{"compound": "Ti₄Zr₅P₆N₆", "space_group": "#111", "system": "neutral titanium vacancy defect, Ti-rich chemical potentials", "method": "ML-r2SCAN", "formation energy before geometry optimization [eV]": 7.0}
{"compound": "Sr₄As₂O", "space_group": "#139", "system": "neutral arsenic vacancy defect, As-rich chemical potentials", "method": "ML-r2SCAN+rVV10", "formation energy before geometry optimization [eV]": 4.46}
{"compound": "Y₃AgSb₂Se₂", "space_group": "#186", "system": "neutral antimony vacancy defect, Sb-rich chemical potentials", "method": "ML-r2SCAN+rVV10", "formation energy before geometry optimization [eV]": 3.09}
{"compound": "PdSc₂Zn₆", "space_group": "#164", "system": "neutral palladium vacancy defect, Pd-rich chemical potentials", "method": "ML-r2SCAN", "formation energy before geometry optimization [eV]": 2.29}
{"compound": "V₂₁Se₈", "space_group": "#87", "system": "neutral vanadium vacancy defect, V-rich chemical potentials", "method": "ML-r2SCAN", "formation energy before geometry optimization [eV]": 0.85}
{"compound": "Ir₂Ce₂O₇", "space_group": "#227", "system": "neutral oxygen vacancy defect, O-rich chemical potentials", "method": "ML-r2SCAN", "formation energy before geometry optimization [eV]": 4.46}
{"compound": "GaAgSe₂", "space_group": "#122", "system": "neutral silver vacancy defect, Ag-rich chemical potentials", "method": "ML-r2SCAN", "formation energy before geometry optimization [eV]": 0.88}
{"compound": "Cu₂Ta", "space_group": "#71", "system": "neutral tantalum vacancy defect, Ta-rich chemical potentials", "method": "ML-r2SCAN", "formation energy before geometry optimization [eV]": 2.87}
{"compound": "Bi₂Ag₄Ba₄Te₉", "space_group": "#55", "system": "neutral silver vacancy defect, Ag-rich chemical potentials", "method": "ML-r2SCAN+rVV10", "formation energy before geometry optimization [eV]": 0.63}
{"compound": "Mo₄O₅", "space_group": "#137", "system": "neutral oxygen vacancy defect, O-rich chemical potentials", "method": "ML-r2SCAN", "formation energy before geometry optimization [eV]": 4.75}
{"compound": "IrRuSr₂O₆", "space_group": "#12", "system": "neutral strontium vacancy defect, Sr-rich chemical potentials", "method": "ML-r2SCAN", "formation energy before geometry optimization [eV]": 7.4}
{"compound": "AgI", "space_group": "F-43m", "system": "neutral Ag vacancy, Ag-rich", "method": "ML-r2SCAN", "formation energy before geometry optimization [eV]": 0.81}
{"compound": "HfMnSi2", "space_group": "Pbam", "system": "neutral Hf vacancy, Hf-rich", "method": "ML-r2SCAN", "formation energy before geometry optimization [eV]": 3.83}
{"compound": "Ga₂LiGe₂", "space_group": "#122", "system": "neutral germanium vacancy defect, Ge-rich chemical potentials", "method": "ML-r2SCAN", "formation energy before geometry optimization [eV]": 1.65}
{"compound": "V₆Sr₁₁O₂₆", "space_group": "#2", "system": "neutral oxygen vacancy defect, O-rich chemical potentials", "method": "ML-r2SCAN", "formation energy before geometry optimization [eV]": 5.2}
{"compound": "ordered Ba₀.₅Sr₀.₅TiO₃", "space_group": "#107", "system": "neutral strontium vacancy defect, Sr-rich chemical potentials", "method": "ML-r2SCAN", "formation energy before geometry optimization [eV]": 10.3}
{"compound": "AuVO4", "space_group": "P2/c", "system": "neutral V vacancy, V-rich", "method": "ML-r2SCAN", "formation energy before geometry optimization [eV]": 15.7}
{"compound": "Bi₅Tl₂Nb₃Ti", "space_group": "#99", "system": "neutral thallium vacancy defect, Tl-rich chemical potentials", "method": "ML-r2SCAN", "formation energy before geometry optimization [eV]": 0.75}
{"compound": "Dy₃NdK₄S₈", "space_group": "#166", "system": "neutral dysprosium vacancy defect, Dy-rich chemical potentials", "method": "ML-r2SCAN+rVV10", "formation energy before geometry optimization [eV]": 10.8}
{"compound": "Y₃ONS₂", "space_group": "#12", "system": "neutral oxygen vacancy defect, O-rich chemical potentials", "method": "ML-r2SCAN", "formation energy before geometry optimization [eV]": 6.6}
{"compound": "Pu₄YO₁₀", "space_group": "#87", "system": "neutral oxygen vacancy defect, O-rich chemical potentials", "method": "ML-r2SCAN", "formation energy before geometry optimization [eV]": 3.88}
{"compound": "MoAcO₄F", "space_group": "#14", "system": "neutral fluorine vacancy defect, F-rich chemical potentials", "method": "ML-r2SCAN", "formation energy before geometry optimization [eV]": 6.0}
{"compound": "Tc₅Cr₂Al₂₂Ti", "space_group": "#43", "system": "neutral technetium vacancy defect, Tc-rich chemical potentials", "method": "ML-r2SCAN", "formation energy before geometry optimization [eV]": 3.11}
{"compound": "La2CdRhO6", "space_group": "P21/c", "system": "neutral O vacancy, O-rich", "method": "ML-r2SCAN", "formation energy before geometry optimization [eV]": 3.98}